A machine-learned model estimated all of the following values to approximate the stated functional; they are not calculations or measurements. Some random noise has been added.

Entry for ZrIr2 on Si(001) with one Cr atom in an interstitial position at the interface (remark: an idealized interface): ML-r2SCAN energy of segregation (dopant at the optimal interface site minus dopant in the semiconductor) = -1.6 eV.
For the segregation energy (energy change on moving the dopant from inside the semiconductor to its most stable interface site) of C on the Si sublattice at the interface between YZn (relaxed from COD 1541248) and Si(001) (remark: an idealized interface), ML-r2SCAN yields about -1.1 eV.
The ML-r2SCAN number for the interfacial segregation energy of Pt at an interstitial site where Nb meets Si(110) (remark: an idealized interface) is -3.3 eV.
For reference, the ML-r2SCAN minimum segregation energy (interface minus semiconductor interior, at the most favourable site) for a substitutional S atom at the junction of NbCr2 and Si(001) (remark: an idealized interface) is -2.8 eV.
Based on ML-r2SCAN, the segregation energy (energy change on moving the dopant from inside the semiconductor to its most stable interface site) for the Fe interstitial placed at the amorphous Ti0.8B0.2O1.63N0.18-on-SiGe(001) interface (remark: an idealized interface; a learned potential made the glass) is estimated at -0.5 eV.
If ML-r2SCAN is used for a single W interstitial placed at the RhGe-on-Ge(001) interface (remark: an idealized interface), the resulting interface segregation energy is -3.08 eV.
Applied to Be substituting for Si at the interface of GdSi2 on Si(110) (remark: an idealized interface), ML-r2SCAN gives the interface segregation energy (referenced to the dopant inside the semiconductor, negative if the best interface site attracts it) as about -2.10 eV.
